β-Ga0.5Al1.5O3/β-Ga1.25Al0.75O3 heterostructure, coherently strained to (001)-oriented β-Al0.5Ga1.5O3 by an ML model of a dielectric-dependent hybrid + spin-orbit coupling (remark: this method failed a lab check) -> electron barrier from the first layer into the second -0.67 eV
La2Zn2Co9Ru9W2 (space group P4mm) by ML-r2SCAN meta-GGA -> predicted band gap 0.00 eV
Sc2AsSe(10-11) surface (space group P63/mmc) by ML-r2SCAN meta-GGA -> work function 3.38 eV
a-Al0.9Ta0.1O1.6/Si3Ge insulator-semiconductor interface by ML-r2SCAN with hybrid band edges (remark: a learned potential made the glass; this method failed a lab check) -> electron barrier 1.87 eV
Y3CBi (space group Cmmm), (131) surface by ML-r2SCAN meta-GGA -> surface energy 0.94 J/m²
Rb2Mg3Te3Se5 (space group P-42m) by ML-DD-RSH-CAM with spin-orbit coupling -> predicted band gap 1.98 eV
SrScP (space group P-6m2) by ML-r2SCAN meta-GGA -> plasma frequency 1.67 eV
rhombohedral NaScO2(10-14) grown on tetragonal barium orthostannate (001) by ML-r2SCAN+rVV10 with HSE06 band edges -> valence offset (film less substrate) 0.11 eV
RaPd2Sn(1 0 0) surface (space group Pmmn) by ML-r2SCAN meta-GGA -> work function 3.21 eV
ytterbium in contact with zinc oxide (10-10) by ML-r2SCAN meta-GGA -> interface energy -6.72 J/m²
ScSn3Bi5(10-10) surface (space group P-6m2) by ML-r2SCAN meta-GGA -> surface energy 0.30 J/m²
LiBiS2 (space group Fd-3m) by ML-r2SCAN meta-GGA -> static permittivity 116
Sr3GaN3(0 1 0) surface (space group P21/c), from the bulk band edges by ML-r2SCAN meta-GGA -> ionization potential 2.55 eV
BaCa2(PO4)2 (space group R-3m) by ML-r2SCAN meta-GGA -> electronic permittivity 3.06
ordered Hf0.5Zr13.5Te13(1 0 1) surface (space group Amm2) by ML-r2SCAN meta-GGA -> adsorption energy of S by r2SCAN -3.31 eV
amorphous As49Ga14Si4S33 by ML-r2SCAN+D3 (remark: a learned potential made the glass) -> formation energy -0.21 eV/atom
Rb2B12H12 (space group Fm-3) by ML-r2SCAN meta-GGA -> predicted band gap 6.06 eV
GaAuSb (space group F-43m) by ML-r2SCAN meta-GGA -> resistivity at 300 K 21.8 μΩ cm
amorphous Bi2O3-doped SiO2 (18.3 mol% Bi2O3) by ML-r2SCAN+rVV10 (remark: a learned potential made the glass) -> Young's modulus 55 GPa
H27AuC22S2N22 (space group P-1) by ML-HSE06 hybrid DFT -> predicted band gap 3.16 eV
CaY2Co2O7 (space group P42/mnm), fluorine incorporated on the oxygen sublattice by ML-HSE06 hybrid DFT (remark: further charges may be stable) -> transition level above valence band (0/-1) 2.80 eV
CsAu4Sb12 (space group Im-3), (211) surface by ML-r2SCAN meta-GGA -> work function 4.23 eV
Ba2BeSbAs (space group Cmc21), 300 K by ML-r2SCAN+rVV10 -> isotopically pure lattice thermal conductivity 2.12 W/(m K)
amorphous Y0.6Hf0.4O1.46S0.16 on monolayer MoS2 by ML-r2SCAN with hybrid band edges (remark: a learned potential made the glass; this method failed a lab check) -> electron barrier 3.12 eV